Properties predicted by machine learning for materials that may not exist:

With ML-r²SCAN, we obtain for YV<sub>2</sub>PtB (No. 123) a plasma frequency of 2.19 eV. Calculations on the V<sub>Be</sub> defect in Be<sub>3</sub>Sb<sub>2</sub>P<sub>4</sub> (No. 2) (optimal growth conditions for forming the defect) with ML-r2SCAN with HSE06 band edges (remark: further charges may be stable) yield a formation energy with Fermi level in mid gap of 1.59 eV.